Estimates for ideal, clean interfaces

At the ML-predicted r²SCAN+rVV10 level, Fm-3m Ag(100) on Pm-3m FeRh(110) shows an interfacial work of separation of 2.76 J m⁻². At the ML-predicted r²SCAN+rVV10 level, α-W(111)/Na2O(110) (remark: this method failed a lab check: work of separation) shows an interfacial work of separation of 2.51 J m⁻². According to ML-predicted r²SCAN+rVV10, Na(111)/Ni2In3(10-10) has an interfacial work of separation of 1.38 J m⁻². According to ML-predicted r²SCAN+rVV10, LaNi2(111)/Fe4N(100) has an interfacial work of separation of 2.93 J m⁻². According to ML-predicted r²SCAN+rVV10, BaAg2(011)/LaMg3(111) has an interfacial work of separation of 1.44 J m⁻². According to ML-predicted r²SCAN+rVV10, BaPd(111)/Sb2Te(0001) has an interfacial work of separation of 1.06 J m⁻². According to ML-predicted r²SCAN+rVV10, P63/mmc Os(0001) on P63/mmc Ti2AlC(0001) has an interfacial work of separation of 5.73 J m⁻². At the ML-predicted r²SCAN+rVV10 level, Pm-3m ZrRh3(100) on P21/m ZrTe3(001) shows an interfacial work of separation of 2.27 J m⁻². According to ML-predicted r²SCAN+rVV10, Hf(10-10)/YB2(10-10) has an interfacial work of separation of 5.29 J m⁻². At the ML-predicted r²SCAN+rVV10 level, Ni3N(10-11)/Sr2Ru3O10(100) shows an interfacial work of separation of 2.43 J m⁻². At the ML-predicted r²SCAN+rVV10 level, In(101) on top of SnO2(110) (remark: this method failed a lab check: a work of adhesion's change between two substrates) shows an interfacial work of separation of 1.29 J m⁻². According to ML-predicted r²SCAN+rVV10, Zr2InN(0001)/Sb(0001) has an interfacial work of separation of 2 J m⁻². At the ML-predicted r²SCAN+rVV10 level, Pm-3m SrMg(111) on Fd-3m YIr2(111) shows an interfacial work of separation of 2.94 J m⁻². According to ML-predicted r²SCAN+rVV10, As(0001)/NbC(100) has an interfacial work of separation of 0.91 J m⁻². At the ML-predicted r²SCAN+rVV10 level, Pb(111) on top of O-ended PtCoO2(01−11) (remark: this method has passed no lab check, and failed one on pairs that react) shows an interfacial work of separation of 1.65 J m⁻². At the ML-predicted r²SCAN+rVV10 level, P4/nmm PbBrF(001) on C2/m Ga4GeO8(20-1) shows an interfacial work of separation of 0.39 J m⁻². At the ML-predicted r²SCAN+rVV10 level, Ni5Ge3(100)/TbAs(100) shows an interfacial work of separation of 2.07 J m⁻². According to ML-predicted r²SCAN+rVV10, Cr2AlC(0001)/CaSe(100) (remark: this method failed a lab check: work of separation) has an interfacial work of separation of 1.41 J m⁻². At the ML-predicted r²SCAN+rVV10 level, AlB2-type YSi2(11-20)/InGaN2(010) [wurtzite (10-10)] (remark: this method failed a lab check: work of separation) shows an interfacial work of separation of 1.96 J m⁻². According to ML-predicted r²SCAN+rVV10, TiN(100)/PbS(110) (remark: this method failed a lab check: work of separation) has an interfacial work of separation of 0.91 J m⁻². According to ML-predicted r²SCAN+rVV10, Cu(001) on top of MgB-ended MgB2(10−14) (remark: this method has passed no lab check, and failed one on pairs that react) has an interfacial work of separation of 2.78 J m⁻². At the ML-predicted r²SCAN+rVV10 level, YH2(111)/Cs2PbCl6(111) (remark: this method failed a lab check: work of separation) shows an interfacial work of separation of 2.29 J m⁻². According to ML-predicted r²SCAN+rVV10, TaIr3(111)/SiC2N4(111) (remark: this method failed a lab check: work of separation) has an interfacial work of separation of 1.66 J m⁻². According to ML-predicted r²SCAN+rVV10, Ti3Al(0001)/NaBr(110) (remark: this method failed a lab check: work of separation) has an interfacial work of separation of 0.79 J m⁻². At the ML-predicted r²SCAN+rVV10 level, Pt(110)/Ir2Si(001) shows an interfacial work of separation of 3.84 J m⁻². At the ML-predicted r²SCAN+rVV10 level, BaMoO4(112)/Cu2ZnSnS4(001) shows an interfacial work of separation of 0.74 J m⁻². At the ML-predicted r²SCAN+rVV10 level, Zr3Te(101)/Mg(0001) shows an interfacial work of separation of 1.59 J m⁻². At the ML-predicted r²SCAN+rVV10 level, Ta3B2(100)/TbMg(110) shows an interfacial work of separation of 2.92 J m⁻². At the ML-predicted r²SCAN+rVV10 level, PdCu3(100)/rhombohedral LaAlO3(01-12) (remark: this method failed a lab check: work of separation) shows an interfacial work of separation of 1.36 J m⁻². At the ML-predicted r²SCAN+rVV10 level, LaCuO3(01-12)/SnSe(010) [Cmcm] (remark: this method failed a lab check: work of separation) shows an interfacial work of separation of 1.74 J m⁻². At the ML-predicted r²SCAN+rVV10 level, Nb3Sn(110)/Ga2AsP(112) [zincblende (110)] (remark: this method failed a lab check: work of separation) shows an interfacial work of separation of 3.5 J m⁻². According to ML-predicted r²SCAN+rVV10, Yb(100)/MgCu2(100) has an interfacial work of separation of 2.09 J m⁻².